# Predictions of a model fitted to DFT for real and hypothetical materials (not calculations)

ML-r2SCAN with HSE06's shift run on amorphous As31Sb24In11Te34 (remark: a learned potential made the glass; this method failed a lab check) finished: predicted Tauc optical gap = 0.48 eV
ML-r2SCAN+rVV10 run on amorphous Te-Ta-Hf-O (cation ratio Te:Ta:Hf = 74:15:11) (remark: a learned potential made the glass) finished: dens. = 6.16 g/cm³
ML-r2SCAN+rVV10 with HSE06 band edges run on WC (10-10) [P-6m2]/ScAlN2 (110) [Pmc21] [wurtzite (10-10)] interface, coincidence cell 2 (remark: this method failed a lab check) finished: Schottky barrier to the conduction band = 1.95 eV
ML-r²SCAN run on amorphous Ba-Al-Ti-O (cation ratio Ba:Al:Ti = 39:32:29) (remark: a learned potential made the glass) finished: static dielectric constant = 12.8
ML-HSE06 on a learned potential's paths run on Hg3W2O9 [C2/m], Hg migration by the vacancy mechanism, charge: 2, path: the easiest finished: migration energy barrier = 0.91 eV
ML-r²SCAN run on W [Pm-3n], dilute Si solute finished: solution enthalpy referenced to the pure solute element = 0.19 eV
ML-r2SCAN with HSE06 band edges run on 4H-SiC (000-1)–PdGa interface (remark: this method failed a lab check) finished: Schottky barrier to the conduction band = 1.76 eV
ML-r²SCAN run on LuTlVAsO8 [R3c] finished: high-frequency dielectric constant = 4.43
ML-r2SCAN+rVV10 run on amorphous B21.7Hf15Y5O34.4N23.9 (remark: a learned potential made the glass) finished: Young's modulus of elasticity = 113 GPa
ML-HSE06 + SOC run on interface of Al0.125Ga0.875N with In0.25Al0.125Ga0.625N (substrate: GaN(0001)) (remark: this method failed a lab check) finished: valence band offset (Al0.125Ga0.875N relative to In0.25Al0.125Ga0.625N) = -0.28 eV
ML-r2SCAN+rVV10 run on C5H6O4S3 [C2/c, #15] finished: formation energy from the elements = -0.40 eV/atom
ML-r2SCAN+rVV10 run on ZnYbBr [P4/nmm, #129] finished: predicted band-gap energy = 0.00 eV
ML-DD-RSH-CAM run on LuY3O6 [C2, #5], yttrium-site calcium (remark: further charges may be stable) finished: acceptor level (0/−1) above Ev = 1.84 eV
ML-r2SCAN+rVV10 run on Pnma SrHfO3(010) on Fm-3m Cu(111) (remark: this method failed a lab check) finished: separation work = 1.41 J/m2
ML-r²SCAN run on KScCrCu3Se5 [P-1, #2] finished: mh* = 0.92 mₑ
ML-r2SCAN with HSE06 band edges run on Si (100)–Pt5Ga3 interface (remark: this method failed a lab check) finished: Schottky barrier to the conduction band = 0.69 eV
ML-r2SCAN+rVV10 with HSE06 band edges run on Al (001) on a GeO2 (100) (rutile structure) substrate finished: Schottky barrier to the conduction band = -0.12 eV
ML-r²SCAN run on Ga2AsSb (001)–TiRh3 interface finished: interface energy = 0.34 J/m2
ML-r2SCAN, quasi-harmonic to first order run on YP8O2 [R-3, #148] finished: mean linear thermal expansion coefficient at 300 K from r2SCAN = 9.8 ×10⁻⁶ K⁻¹
ML-r²SCAN run on Na2UO4(100) [Pbam, #55], from the bulk band edges finished: E_vac − E_VBM = 5.76 eV
ML-r2SCAN+U+rVV10 run on NiO(SO4) [C2221, #20] (remark: without LO-TO splitting) finished: maximum zone-center phonon frequency (no LO-TO splitting) = 1435 1/cm
ML-r2SCAN+U run on Fr2RbMnF6 [Pnna] finished: electron effective mass = 13.9 mₑ
ML-r²SCAN run on Cr8Fe21Co7B22 [C2, #5] finished: plasma frequency ωp = 1.85 eV
ML-r2SCAN+rVV10 run on amorphous C67Hf33 oxide (remark: a learned potential made the glass) finished: energy of formation from the elements = -2.73 eV/atom
ML-r²SCAN run on ZrFeNi(001) [Imma, #74] finished: specific surface energy = 2.26 J/m2
ML-r2SCAN+rVV10 run on monolayer BiOBr on Cr(110) finished: unrelaxed separation energy per unit area = 0.90 J/m2
ML-HSE06+D3 run on ZnSbS2Br [C2/m, #12] finished: predicted band-gap energy = 2.50 eV
ML-r²SCAN run on Ba2Ca4Ni [I4/mmm], (105) surface finished: work function φ = 2.53 eV
ML-r2SCAN with HSE06 band edges run on CdTe (110)–MoPt2Si3 interface (remark: this method failed a lab check) finished: Schottky barrier to the conduction band = 0.26 eV
ML-r2SCAN+rVV10 run on amorphous Si-B-Ge-Al-O (cation ratio Si:B:Ge:Al = 61:25:9:5) (remark: a learned potential made the glass) finished: energy of formation from the elements = -2.75 eV/atom
ML-r2SCAN with HSE06 band edges run on ZrF4 [P21/c, #14], fluorine-site oxygen (remark: further charges may be stable) finished: acceptor level (0/−1) above Ev = 3.53 eV
ML-r²SCAN run on PtSc2ZrO6 [Cmmm, #65] finished: electron effective mass = 1.15 mₑ